{"compound": "PrAgSn", "space_group": "P63mc", "system": "(10-12) surface", "method": "an ML model of the study of adsorption in HSE06 (starting from r2SCAN+rVV10's structures)", "adsorption energy of O by HSE06 [eV]": -1.81}
{"compound": "non-crystalline Te-Al-Zn-O (cation ratio Te:Al:Zn = 49:33:18)", "method": "ML-r2SCAN+rVV10", "remark": "a learned potential made the glass", "density [g/cm³]": 4.85}
{"compound": "Hf3ScAl2V6O18", "space_group": "P2_1/c", "method": "ML-r2SCAN+U", "remark": "without LO-TO splitting", "highest zone-center phonon frequency [cm-1]": 774}
{"compound": "BiCuSI2", "space_group": "P3m1", "method": "ML-r2SCAN+rVV10", "shear modulus [GPa]": 13.3}